# A fitted model's guesses for materials that may not exist (not calculations)

| formula | symmetry | functional | remark | result |
|---|---|---|---|---|
| LiSbO3 | Fd-3m | ML-HSE06 | - | ε∞ 3.26 |
| TiIr3 on ZnO(0001) | - | ML-r²SCAN | - | interface energy 0.00 J/m2 |
| CrCuS2(110) | I-42d, tetragonal | an ML model of the study of adsorption in HSE06+D4 (starting from r2SCAN's structures) | - | ΔE_ads of O (HSE06-D4) 0.93 eV |
| HgMg14CuO16 | Pmmm, orthorhombic | ML-r2SCAN+U | - | predicted electronic band gap 1.08 eV |
| BaO3 | Aea2 | ML-r²SCAN | without LO-TO splitting | highest phonon wavenumber at q = 0 (without LO–TO splitting) 926 cm^-1 |
| Cs2NdTbTe4 | Pmma | ML-r²SCAN | - | ion-clamped dielectric constant (r²SCAN) 5.82 |
| Rh5Sc6Si | P2/c, monoclinic | ML-r²SCAN | - | E_f -0.97 eV per atom |
| K2Nd2IrO7 | P1 | ML-r²SCAN | - | B0 81 GPa |